Surrogate-model predictions

ML-estimated hybrid DFT (HSE06) run on quartz (silica) (#154), complex of zirconium substituting for silicon and arsenic substituting for oxygen (Zr_Si–As_O) finished: binding energy (positive if they attract) (As_O(+3) + Zr_Si(0) + h⁺ → As_O–Zr_Si(+4)) = 3.29 eV
ML-estimated hybrid DFT (HSE06) run on zinc-blende SiGe, complex of zinc substituting for silicon and arsenic substituting for silicon (Zn_Si–As_Si), chemically ordered alloy finished: binding energy (positive if they attract) (As_Si(+1) + Zn_Si(-2) → As_Si–Zn_Si(-1)) = 0.62 eV